| Formula | Space group | System | Method | Remark | Result |
|---|---|---|---|---|---|
| In0.5625Ga0.4375As/InAs0.5P0.5 on GaSb(110) | - | - | ML-HSE06 + SOC | this method failed a lab check | VBO (In0.5625Ga0.4375As − InAs0.5P0.5) 0.24 eV |
| MnTiC2 | Cc, #9 | - | ML-r2SCAN | - | plasma frequency ω_p 1.50 eV |
| V3Zn9Sn4Sb8 | I4/mmm, #139 | - | ML-PBEsol | - | shear modulus G 34.1 GPa |
| R-3m Sb(0001) on P63/mmc InSe(0001) | - | - | ML-r2SCAN+rVV10 with HSE06 band edges | this method failed a lab check | electron injection barrier -0.20 eV |
| LaPt5/Si(110) interface, with Ca segregation | - | - | ML-r2SCAN with HSE06 band edges | this method failed a lab check | electron injection barrier 0.63 eV |
| CuInGeSe4 | I-4, #82 | Sn-for-In substitution (Sn_In) | ML-r2SCAN+rVV10 with HSE06 band edges | further charges may be stable | (1−/0) CTL above the VBM 1.41 eV |
| InGa2S4 | P1 | - | ML-r2SCAN+rVV10 | - | B_0 32.0 GPa |
| monolayer Sb2Te3 on Ag(111) | - | - | ML-r2SCAN+rVV10 | - | work per unit area to rigidly separate the interface 0.83 J/m2 |
| NiAl/β-Ga2O3(-201) interface | - | - | ML-r2SCAN | - | interfacial energy -1.74 J/m2 |
| ScNi2/Si(100) interface | - | - | ML-r2SCAN with HSE06 band edges | this method failed a lab check | electron injection barrier 0.31 eV |
| rocksalt lithium fluoride | - | - | ML-r2SCAN, quasi-harmonic to first order | - | r2SCAN-calculated average linear thermal expansivity at room temperature 27.0 10⁻⁶/K |
| CaOSe(0 0 1) surface | I41/acd, #142 | - | ML-r2SCAN | - | IP 5.56 eV |